# Machine-learning estimates for known or invented materials (not simulated directly)

[ML-r2SCAN] Ta2NbAl9 in P1: shear modulus = 99 GPa
[ML-r2SCAN] rubidium hexafluoroantimonate in R-3: shear modulus = 9.1 GPa